Machine-learning estimates, not calculations

Ta2C(10-10) [P-3m1]/LaYO3(110) [Pnma] by ML-r2SCAN+rVV10 (remark: this method failed a lab check: work of separation) => work of separation 2.68 J/m²
ZrRu(100) [Pm-3m]/NiSb(10-10) [P6_3/mmc] by ML-r2SCAN+rVV10 => work of separation 3.01 J/m²
MgAl2O4(110) [Fd-3m]/LiZnN(110) [F-43m] by ML-r2SCAN+rVV10 => work of separation 1.73 J/m²
AgMg(110) on SiC(10−10) (4H structure) by ML-r2SCAN+rVV10 (remark: this method failed its lab check) => work of separation 2.29 J/m²
YPo(100) [Fm-3m]/ZrSi2(010) [Cmcm] by ML-r2SCAN+rVV10 => work of separation 2.18 J/m²
Pm-3m MgAu(111) on Pm-3m ZrRu(100) by ML-r2SCAN+rVV10 => work of separation 2.96 J/m²
YPd3(111) [Pm-3m]/NiSi2(111) [Fm-3m] by ML-r2SCAN+rVV10 => work of separation 2.95 J/m²
Pt(111) [Fm-3m]/KDyS2(10-14) [R-3m] by ML-r2SCAN+rVV10 (remark: this method failed a lab check: work of separation) => work of separation 1.47 J/m²
FeRh(110) [Pm-3m]/TaSe3(001) [P2_1/m] by ML-r2SCAN+rVV10 => work of separation 1.87 J/m²
PrHg(100) [Pm-3m]/Ta2Te3(20-1) [C2/m] by ML-r2SCAN+rVV10 => work of separation 1.62 J/m²
V2C(110) [Pbcn]/LaPb3(110) [Pm-3m] by ML-r2SCAN+rVV10 => work of separation 3.2 J/m²
Sr2Nb5O9(001) [P4/mmm]/Rh(100) [Fm-3m] by ML-r2SCAN+rVV10 => work of separation 2.2 J/m²
HfO2(111) [P2_1/c]/LuN(100) [Fm-3m] by ML-r2SCAN+rVV10 => work of separation 1.06 J/m²
BaTe3(001) [P-42_1m]/BN(100) [F-43m] by ML-r2SCAN+rVV10 => work of separation 0.59 J/m²
NdB6(111) [Pm-3m]/Ti2C(111) [Fd-3m] by ML-r2SCAN+rVV10 => work of separation 3.93 J/m²
Ce(001) on HfN(001) (rock salt structure) by ML-r2SCAN+rVV10 (remark: this method has passed no lab check, and failed one on pairs that react) => work of separation 2.4 J/m²
TiIr3(110) [Pm-3m]/Pt3Ge(112) [I4/mcm] by ML-r2SCAN+rVV10 => work of separation 4.39 J/m²
LaCu2(10-11) [P6/mmm]/Os(10-10) [P6_3/mmc] by ML-r2SCAN+rVV10 => work of separation 3.79 J/m²
R-3m Sb(01-15) on Fddd TiGe2(010) by ML-r2SCAN+rVV10 => work of separation 1.14 J/m²
TiIr3(111) [Pm-3m]/SrPd5(0001) [P6/mmm] by ML-r2SCAN+rVV10 => work of separation 4.35 J/m²
Fe2B(001) [I4/mcm]/HfSi(110) [Pnma] by ML-r2SCAN+rVV10 => work of separation 3.6 J/m²
Ti3AlN(110) [Pm-3m]/VN(100) [Fm-3m] by ML-r2SCAN+rVV10 => work of separation 4.17 J/m²
Pd3B(001) [Pnma]/Te(10-10) [P3_121] by ML-r2SCAN+rVV10 (remark: this method failed a lab check: work of separation) => work of separation 1.44 J/m²
PrMg2(111) [Fd-3m]/MgSiAs2(100) [I-42d] by ML-r2SCAN+rVV10 (remark: this method failed a lab check: work of separation) => work of separation 2.13 J/m²
Fm-3m NiSi2(111) on P63mc MoN(11-20) by ML-r2SCAN+rVV10 => work of separation 2.73 J/m²
Bi2Te3(0001) [R-3m]/ScN(100) [Fm-3m] by ML-r2SCAN+rVV10 => work of separation 0.46 J/m²
Th(100) [Fm-3m]/VTc(110) [Pm-3m] by ML-r2SCAN+rVV10 => work of separation 3.56 J/m²
P-3m1 Sb2Te(0001) on Pm-3m ZrRh3(110) by ML-r2SCAN+rVV10 => work of separation 2.94 J/m²
RuAl(110) deposited on rock salt-structured NaF(001) by ML-r2SCAN+rVV10 (remark: this method failed a lab check: a work of adhesion's change between two substrates) => work of separation 0.36 J/m²
Mo(110) [Im-3m]/NaInS2(10-11) [R-3m] by ML-r2SCAN+rVV10 (remark: this method failed a lab check: work of separation) => work of separation 2.13 J/m²
ThN(100) [Fm-3m]/VH2(111) [Fm-3m] by ML-r2SCAN+rVV10 => work of separation 1.98 J/m²
ZrC(100) [Fm-3m]/MgF2(101) [P4_2/mnm] by ML-r2SCAN+rVV10 (remark: this method failed a lab check: work of separation) => work of separation 0.64 J/m²